Estimates, from a fitted model

Columns: ML-estimated band gap E_g [electron volts]; ML-estimated Debye temperature Θ_D [K]; ML-estimated room-temperature thermal conductivity [W/mK]; ML-estimated ΔH_f [eV/atom]
Pr$_{0.9}$Ho$_{0.1}$FeO$_3$ | 2.05 470 4.29 -2.84
BaPb$_2$S$_5$ | 1.72 190 0.86 -0.82
Sb$_{1.3}$Bi$_{0.7}$Te$_3$ | 0.16 160 1.20 -0.13
CuS$_{1.75}$Se$_{0.25}$ | 1.24 330 11.4 -0.18
HoGaO$_3$ (Pnma, #62) | 5.42 510 5.7 -3.13
HfO3 | 4.99 430 6.4 -2.87
YTa$_{0.98}$Nb$_{0.02}$O$_4$ | 4.94 460 3.16 -3.58
Zr$_{0.15}$Ta$_{1.85}$N$_{3.03}$O$_{0.12}$ | 1.69 460 6.3 -1.23
NaLa0.2B0.8Si3O8 | 7.29 590 2.11 -3.03
Mn$_3$In$_2$Cu$_3$S$_9$ | 1.56 260 1.86 -0.73
Cs$_2$ZnSn$_3$S$_8$ | 2.77 190 0.75 -0.88
Al0.82Y0.18N | 4.58 710 4.85 -1.64
Sm0.3Nd0.7RhO3 | 1.50 420 3.02 -2.44
TlScP$_2$Se$_7$ | 1.56 160 0.88 -0.61
KB$_5$Pb$_{0.23}$Pd$_{0.77}$O$_9$ | 2.19 420 4.14 -2.40
Sr$_2$Ni$_{0.37}$Zn$_{0.63}$TeO$_6$ | 3.91 390 1.89 -2.29
BaLa$_2$MgO$_5$ | 4.97 390 1.97 -3.43
La$_{0.95}$Sc$_{0.05}$H$_3$ | 1.92 400 3.74 -0.60
WSe$_{1.2}$Te$_{0.8}$ | 1.23 190 13.6 -0.41
K0.1Li0.9F | 12.26 620 5.2 -3.19
SrHg0.9Mg0.1GeSe4 | 2.28 190 0.53 -0.92
LaZn$_2$N$_4$ | 1.77 400 4.25 -0.40
Rb$_5$Na$_6$(YO$_2$)$_{11}$ | 5.89 440 3.70 -3.08
CoC2S2N1.96As0.04 | 3.10 260 3.90 0.14